Machine-learning estimates for known or invented materials (not first-principles results).

Formula	Method	Remark	Threshold-voltage change (ΔV_TH) [V]
a-SiO2/a-HfO2 interface with Be–Mo oxide interlayer (cation ratio 75:25)	ML-r²SCAN	a learned potential made the glass; this method failed a lab check; the HfO2 is largely crystalline	0.077
a-SiO2/a-HfO2 interface with Te–W oxide interlayer (cation ratio 75:25)	ML-r²SCAN	a learned potential made the glass; this method failed a lab check; the HfO2 is largely crystalline	-0.840